a-Ti37O40.9N22; ML-r2SCAN (remark: a learned potential made the glass); static dielectric constant 36.3
a-Hf12.7Zr10.4Al5.7Nb4.7O66.5; ML-r2SCAN (remark: a learned potential made the glass); static dielectric constant 19.5
cobalt-silicon metallic glass (62 at.% Co and 38 at.% Si, 2.775 g/cm3); ML-r2SCAN (remark: a learned potential made the glass); static dielectric constant 16.4
a-Si19.7Hf13.7O66.7; ML-r2SCAN (remark: a learned potential made the glass); static dielectric constant 7.7